Estimated by a model fitted to DFT

| Crystal | Space group | Case | Functional | Remark | Result |
|---|---|---|---|---|---|
| zinc-blende ZnTe | - | Ta<sub>i</sub> migration, +1 charge state | surrogate DFT (r2SCAN) | - | migration barrier 1.26 eV |
| ferroelectric orthorhombic HfO<sub>2</sub> | - | W–Ti complex (WHf–TiHf) | estimated hybrid DFT (HSE06) | - | association energy (energy cost of separating the pair) for Ti<sub>Hf</sub><sup>-</sup> + W<sub>Hf</sub><sup>-</sup> → (Ti<sub>Hf</sub>–W<sub>Hf</sub>)<sup>2-</sup> 0.02 eV |
| beta-Ga2O3 | C2/m | Ca on Ga's site next to Mo on Ga's site | surrogate hybrid DFT (HSE06) | - | association energy (energy cost of separating the pair) for Ca<sub>Ga</sub><sup>-</sup> + Mo<sub>Ga</sub><sup>2+</sup> → (Ca<sub>Ga</sub>–Mo<sub>Ga</sub>)<sup>+</sup> 0.91 eV |
| wurtzite GaN | - | Be–Si complex (Be<sub>i</sub>–Si<sub>Ga</sub>) | estimated hybrid DFT (HSE06) | shallow levels aren't counted | (3+/+) charge transition level above the VBM 2.81 eV |
| Al2O3 | R-3c | Sb migration by the interstitial mechanism, corundum, charge +1 | ML-DFT (r2SCAN) | - | migration barrier 2.01 eV |
| ZrSiO<sub>4</sub> | I4<sub>1</sub>/amd, No. 141 | Y–Nb complex (YZr–NbZr) | ML-predicted hybrid DFT (HSE06) | - | association energy (energy cost of separating the pair) for Nb<sub>Zr</sub><sup>-</sup> + Y<sub>Zr</sub><sup>-</sup> → (Nb<sub>Zr</sub>–Y<sub>Zr</sub>)<sup>2-</sup> -0.21 eV |
| diamond-cubic Ge | Fd-3m | C on Ge's site next to Zn on Ge's site | ML-estimated hybrid DFT (HSE06) | - | association energy (energy cost of separating the pair) for C<sub>Ge</sub><sup>0</sup> + Zn<sub>Ge</sub><sup>2-</sup> → (C<sub>Ge</sub>–Zn<sub>Ge</sub>)<sup>2-</sup> 0.4 eV |
| calcium fluoride (CaF<sub>2</sub>) | Fm-3m, No. 225 | vacancy–C complex (VF–CCa) | surrogate hybrid DFT (HSE06) | - | association energy (energy cost of separating the pair) for C<sub>Ca</sub><sup>2-</sup> + V<sub>F</sub><sup>0</sup> → (C<sub>Ca</sub>–V<sub>F</sub>)<sup>2-</sup> 2.22 eV |
| zinc-blende InP | F-43m | Be on In's site next to Ge on In's site | ML-predicted hybrid DFT (HSE06) | - | association energy (energy cost of separating the pair) for E<sub>F</sub> at the VBM 0.23 eV |
| ordered ferroelectric Hf<sub>0.5</sub>Zr<sub>0.5</sub>O<sub>2</sub> | - | As<sub>i</sub> migration, +3 charge state | ML-DFT (r2SCAN) | - | migration barrier 2.01 eV |
| 2H-MoS<sub>2</sub> | P6<sub>3</sub>/mmc, No. 194 | Fe–Se complex (Fe<sub>i</sub>–Se<sub>S</sub>) | ML-hybrid DFT (HSE06) | - | association energy (energy cost of separating the pair) for E<sub>F</sub> at midgap -0.03 eV |
| wurtzite ZnO | - | Br<sub>i</sub> migration, +3 charge state | ML-DFT (r2SCAN) | - | migration barrier 0.95 eV |